At the ML-r2SCAN shifted to the HSE06 gap level, Cu4 In2 La6 O19 W1 in P-1 shows a 589 nm absorption coefficient due to k-conserving transitions of 0.0 per μm.

According to ML-r2SCAN shifted to the HSE06 gap, Hg1 Se3 Zn2 in Cmc2_1 has a 589 nm absorption coefficient due to k-conserving transitions of 4.9 per μm.